Estimates, from a fitted model

the sodium lanthanum telluride Na₉LaTe₆ possesses an ML-estimated T_m of 950 K.

FeI₃ (iron(III) iodide) possesses an ML-estimated T_m of 490 K.